Re (0001)/Ta2O5 (100) (B-type pentoxide structure) stack; ML-r2SCAN+rVV10 (remark: this method failed a lab check); W_sep: 1.38 J/m^2
Ta (110)/Si-terminated W5Si3 (110) (W5Si3 structure) stack; ML-r2SCAN+rVV10 (remark: this method failed a lab check); W_sep: 4.41 J/m^2
Al3Sc (111)/HfO2 (111) (baddeleyite structure) stack; ML-r2SCAN+rVV10 (remark: this method failed a lab check); W_sep: 1.15 J/m^2
Au(001) on PbO(001) (litharge structure); ML-r2SCAN+rVV10 (remark: this method failed a lab check); W_sep: 0.77 J/m^2
Pt (001)/MoO2 (100) (tugarinovite structure) stack; ML-r2SCAN+rVV10 (remark: this method failed a lab check); W_sep: 1.90 J/m^2
Fe(110) on Al-ended V2AlC(0001) (211 MAX structure); ML-r2SCAN+rVV10 (remark: this method failed a lab check); W_sep: 4.13 J/m^2
Ni (001)/V2C (110) (ζ-Fe2N structure) stack; ML-r2SCAN+rVV10 (remark: this method failed a lab check); W_sep: 4.64 J/m^2
Pt(111) on MgAl2O4(001) (spinel structure); ML-r2SCAN+rVV10 (remark: this method failed a lab check); W_sep: 0.91 J/m^2